Values estimated by a neural network for real and hypothetical materials (not simulated directly)

1. monoclinic GaCdMgLiO4 in Pc, (1 0 0) slab: ML-r2SCAN E_surf 1.16 J/m^2
2. Y2RuO6 in P2/c, Y on O's site: ML-HSE06 (remark: further charges may be stable) transition level ε(0/-) measured from the VBM 1.66 eV
3. amorphous Ge47As23Se30: ML-r2SCAN with HSE06's shift (remark: a learned potential made the glass; this method failed a lab check) predicted Tauc gap energy E_T 0.60 eV
4. tetragonal RhCo2 in I4/mmm: ML-r2SCAN shear modulus G 101 GPa
5. interface of BaHf0.25Ti0.75O3 with BiAl0.25Sc0.75O3, pseudomorphic on BaSnO3(001): an ML model of a dielectric-dependent hybrid with spin–orbit coupling (remark: this method failed a lab check) CBO (BiAl0.25Sc0.75O3 relative to BaHf0.25Ti0.75O3) 0.65 eV
6. P-43m Cu3TaSe4(110) on C2/m Al2O3(100): ML-r2SCAN+rVV10 with HSE06 band edges VBO (Cu3TaSe4 relative to Al2O3) 3.08 eV
7. monoclinic Sn4La2O11 in C2/c, (1 0 1) slab, from the bulk band edges: ML-r2SCAN ionization potential 7.04 eV
8. triclinic CuLi4Si2O7 in P-1, (0 0 1) slab, from the bulk band edges: ML-HSE06 ionization potential 6.77 eV
9. monoclinic NpKRb2O4 in P2/m: ML-r2SCAN effective mass of holes 12.7 m₀
10. Ac2O3 in P6122: ML-r2SCAN average electron effective mass 0.43 m₀
11. CaYSi2 in Amm2: ML-r2SCAN resistivity ρ at 300 K 38.3 μΩ·cm
12. TiSi2(010) (Fddd) contact on rhombohedral Al2O3(0001): ML-r2SCAN+rVV10 with HSE06 band edges (remark: this method failed a lab check) n-type SBH 4.26 eV
13. tetragonal ZnAg2SiTe4 in I-4, V_Te center, in the growth regime where the defect forms most readily: ML-r2SCAN+rVV10 with HSE06 band edges (remark: further charges may be stable) formation energy for E_F in the middle of the band gap 2.06 eV
14. cubic MgSe in F-43m, I_Se center: ML-r2SCAN+rVV10 with HSE06 band edges (remark: further charges may be stable) transition level ε(0/-) measured from the VBM 3.74 eV
15. Ta7Ti9GaAuN25 in P4/nmm: ML-r2SCAN resistivity ρ at 300 K 69 μΩ·cm
16. rhombohedral SmCsS2 in R-3m, (11-26) slab: ML-r2SCAN+rVV10 (remark: 4f levels left out) ionization potential 4.45 eV